SiSeS (Cmmm, No. 65), P-for-Si substitution (P(Si)); ML-HSE06 (remark: further charges may be stable); transition level above valence band (0/-1) 1.91 eV
LaOF (lanthanum oxyfluoride) (P4/nmm, No. 129), Eu-for-La substitution (Eu(La)); ML-HSE06 (remark: further charges may be stable); transition level above valence band (0/-1) 3.87 eV
ZnO (zinc oxide) (P6₃mc, No. 186), Al-for-Zn substitution (Al(Zn)); ML-r2SCAN with HSE06 band edges (remark: further charges may be stable); transition level above valence band (0/-1) 3.08 eV
Cu3Y2AlSe6 (C2), Cu vacancy; ML-r2SCAN with HSE06 band edges (remark: further charges may be stable); transition level above valence band (0/-1) 0.05 eV